Surrogate-model predictions

compound & space group & system & method & result \\
\hline
wurtzite ZnO & - & single C atom replacing O directly beside the Ti_Zn substitutional defect & ML-HSE06 & binding energy (positive if they attract) (C_O(+2) + Ti_Zn(+2) → C_O–Ti_Zn(+4)) -1.27 eV \\
BN & F-43m & Lu at a site normally held by B as a nearest neighbour of Al on the B sublattice & ML-predicted HSE06 & pair binding energy for a Fermi level at the conduction band's bottom -0.21 eV \\
monoclinic HfO2 & - & Cu_i-N_i pair & ML-predicted HSE06 & binding energy, neutral complex from neutral partners 3.28 eV \\
wurtzite BeO & - & nearest-neighbor pair of a H atom at an interstitial site and Nb substituting for Be & estimated HSE06 & binding energy for Nb_Be(+2) + H_i(+1) → Nb_Be–H_i(+3) -1.41 eV \\
corundum (Al2O3) & - & Mn substituting for Al next to O at a site normally held by Al & ML-predicted HSE06 & binding energy (positive if they attract) (Mn_Al(+2) + O_Al(+2) → Mn_Al–O_Al(+4)) -0.69 eV \\
rutile TiO2 & - & complex of Be in place of one Ti atom and F substituting for O & ML-HSE06 & binding energy (attraction positive) for Be_Ti(0) + F_O(+1) → Be_Ti–F_O(+1) 0.37 eV \\
SiGe, ordered as zinc blende (the real alloy is random) & - & O substituting for Si next to an extra K atom between lattice sites & ML-estimated HSE06 & binding energy of the pair in charge state +1 0.83 eV \\
beta-Si3N4 & P63/m & Sc on Si's site next to Sc on Si's site & estimated HSE06 & complex binding energy with E_F at mid-gap -0.72 eV \\
hafnon (HfSiO4) & - & Ta at a site normally held by Hf paired with Fe occupying one Hf site at nearest-neighbour distance & ML-predicted HSE06 & binding energy (positive if they attract) (Fe_Hf(-2) + Ta_Hf(+1) → Fe_Hf–Ta_Hf(-1)) 0.89 eV \\
zinc-blende CdTe & F-43m & I on Te's site next to interstitial Li & ML-HSE06 & charge-conserving binding energy for I_Te(+1) + Li_i(+1) + 2 e⁻ → I_Te–Li_i(0) -0.14 eV \\
α-quartz SiO2 & - & C at a site normally held by Si with one N atom in an interstitial position as its nearest neighbour & estimated HSE06 & binding energy (positive if they attract) (C_Si(0) + N_i(-1) → C_Si–N_i(-1)) 1.22 eV \\
A-La2O3 & - & extra Co atom between lattice sites next to the F-on-O substitution & ML-HSE06 & binding energy for F_O(+1) + Co_i(+1) → F_O–Co_i(+2) -0.04 eV \\
4H-SiC & - & Ga_Si-Se_Si pair & ML-HSE06 & binding energy (positive if they attract) (between neutral defects) 2.53 eV \\
bixbyite Sc2O3 & - & interstitial C next to interstitial K & ML-predicted HSE06 & binding energy associated with C_i(-1) + K_i(+1) → C_i–K_i(0) 0.66 eV \\
zircon-type ZrSiO4 & - & As on Si's site next to interstitial N & surrogate HSE06 & complex binding energy with E_F at the valence band's top -1.19 eV \\
bulk 2H-WS2 & - & Mg occupying one W site and interstitial N on neighbouring sites & surrogate HSE06 & energy lowering upon pairing, Mg_W(-2) + N_i(0) → Mg_W–N_i(-2) 1.37 eV \\
rutile GeO2 & - & complex of substitutional Mg on the Ge sublattice and Se on the O site & ML-HSE06 & binding energy (positive if they attract) (Mg_Ge(0) + Se_O(+4) → Mg_Ge–Se_O(+4)) 4.47 eV \\
rutile SnO2 & - & Mg at a site normally held by Sn and Zr at a site normally held by Sn side by side & surrogate HSE06 & binding energy for E_F pinned at the valence band's top 0.43 eV \\
cubic Y2O3 & Ia-3 & interstitial Be atom as a nearest neighbour of the Ge-on-Y substitution & ML-estimated HSE06 & defect-pair binding energy for Ge_Y(+1) + Be_i(+2) → Ge_Y–Be_i(+3) 0.28 eV \\
rhombohedral LaAlO3 & R-3c & one Ge atom in place of a host La atom paired with Ag at a site normally held by Al at nearest-neighbour distance & ML-estimated HSE06 & binding energy (positive if they attract) (Fermi level at the valence band's top) 0.53 eV \\
diamond cubic Si & Fd-3m & extra, interstitial Si atom beside a Na interstitial & ML-predicted HSE06 & binding energy associated with Na_i(+1) + Si_i(-1) → Na_i–Si_i(0) 1.01 eV \\
2H-MoS2 & P63/mmc & Si substituting for S beside a N_S substitution & ML-HSE06 & binding energy of the pair in charge state +1 0.82 eV \\
β-Ga2O3 & - & Ga_O-Na_i pair & surrogate HSE06 & binding energy (positive if they attract) (Fermi level at the conduction band's bottom) 0.68 eV \\
wurtzite GaN & - & nearest-neighbor pair of an extra, interstitial Na atom and a C atom at an interstitial site & estimated HSE06 & fixed-charge binding energy for C_i(0) + Na_i(+1) → C_i–Na_i(+1) 0.49 eV \\
zinc-blende GaSb & - & Ag on Ga's site next to a vacancy of Sb & estimated HSE06 & Fermi-level-dependent binding energy at the valence band's top 1.27 eV \\
wurtzite AlN & P63mc & complex of a Te_N substitution and a Be interstitial & surrogate HSE06 & fixed-charge binding energy for Te_N(-1) + Be_i(0) → Te_N–Be_i(-1) 0.9 eV \\
HfZrO4 & Pc & nearest-neighbor pair of an extra, interstitial F atom and Sc at a Zr site, an ordered alloy & estimated HSE06 & binding energy for all-neutral constituents 0.97 eV \\
antiferrodistortive SrTiO3 & - & Al on Ti's site next to Sn on Ti's site & ML-predicted HSE06 & binding energy for E_F pinned at the conduction band's bottom -0.1 eV \\
monoclinic ZrO2 & - & O occupying one Zr site adjacent to C at a site normally held by O & ML-estimated HSE06 & binding energy (Fermi level at the host's own trapped hole's level) 0.42 eV \\
Cu2O & Pn-3m & H at an interstitial site adjacent to S at a site normally held by O & ML-predicted HSE06 & energy released by the reaction S_O(0) + H_i(+1) → S_O–H_i(+1) 0.16 eV \\
bixbyite In2O3 & - & Be_In-Cd_In pair & estimated HSE06 & binding energy of the -2 complex -0.24 eV \\
MgO & - & Na in an interstitial position neighboring vanadium in an interstitial position & ML-HSE06 & binding energy (positive if they attract) (Na_i(+1) + vanadium_i(0) + e⁻ → Na_i–vanadium_i(0)) 0.48 eV \\